Rough figures, taken from calculations and perturbed at random

According to approximate HSE06, a nearest-neighbor pair of Zn substituting for Ga and substitutional S on the O sublattice in β-Ga2O3 (space group C2/m) (remark: S_O(+4) may not be converged; the host may rearrange around S_O(+4)) has a stabilization energy of the pair in S_O(+4) + Zn_Ga(-1) → S_O–Zn_Ga(+3) of 2.14 eV.
At the approximate HSE06 level, F substituting for O as a nearest neighbour of N on the O sublattice in polar orthorhombic HfO2 shows a transition level above valence band (+1/0) of 1.44 eV.
At the approximate HSE06 level, Ga on the Hf site paired with La in place of one Zr atom in Hf0.5Zr0.5O2 in hafnia's polar orthorhombic form, with Hf and Zr in alternate (001) planes shows a pair binding energy at total charge -2 of 0.3 eV.
According to approximate HSE06, an extra H atom between lattice sites with one Si atom in place of a host Zr atom as its nearest neighbour in monoclinic ZrO2 (space group P21/c) has a +1/-1 transition level relative to the CBM (downward) of 2.04 eV.